Task: estimate the ML-r2SCAN meta-GGA result for a neutral Zn vacancy defect in ZnInGaO$_4$ (Cmcm) (Zn-rich).
Answer: energy of formation 5.80 eV

Q: What does ML-r2SCAN+rVV10 give for a neutral Tb vacancy defect in TbBi (Cmcm) (Tb-rich)?
A: The energy of formation is 3.38 eV.